Properties predicted by machine learning for real and hypothetical materials

According to ML-r²SCAN+rVV10, Ca4 Cd1 Se5 (R3̄m, #166) (calculated at 300 K) has a frequency at 50% cumulative lattice thermal conductivity of 71 cm^-1.

According to ML-r²SCAN, Ag2 Ba1 Ca1 P2 (P3̄m1, #164) (calculated at 300 K) has a frequency at 50% cumulative lattice thermal conductivity of 55 cm^-1.

At the ML-r²SCAN level, Cu1 O3 S1 Sr2 Ta1 (P4/nmm, #129) (calculated at 300 K) shows a frequency at 50% cumulative lattice thermal conductivity of 77 cm^-1.

At the ML-r²SCAN+rVV10 level, Pb1 Se4 Tl2 Zr1 (C2/c, #15) (calculated at 300 K) shows a frequency at 50% cumulative lattice thermal conductivity of 21 cm^-1.